ML-DFT-r2SCAN gives C₇H₁₃Cl₂N₃O₂ (P2₁) a CBM effective mass of 8.2 m_e.

ML-r2SCAN+rVV10 predicts that C₁₈H₂₂N₈O₂S₂ (P-1) has a CBM effective mass of 5.7 m_e.

ML-DFT-r2SCAN predicts that Al₆TeO₁₂ (R-3) has a CBM effective mass of 0.61 m_e.

ML-r2SCAN+rVV10 gives C₄₀H₂₆Rb₂O₈ (C2/c) a CBM effective mass of 6.7 m_e.

ML-r2SCAN+rVV10 gives C₁₂H₁₄Cl₂N₄Pd₂ (P2₁/c) a CBM effective mass of 6.2 m_e.

ML-DFT-r2SCAN gives K₂CdSiTe₂Se₂ (Fmm2) a CBM effective mass of 0.40 m_e.

ML-r2SCAN+rVV10 predicts that CsAu₂AsTe₄ (I222) has a CBM effective mass of 0.45 m_e.

ML-DFT-r2SCAN gives CsTlHgF₆ (P3m1) a CBM effective mass of 0.68 m_e.